Neural-network predictions for known or invented materials (not first-principles results)

Calculations on the (111) surface of Y2Ge2O7 (space group C2/m) with ML-r²SCAN yield a specific surface energy of 1.15 J/m².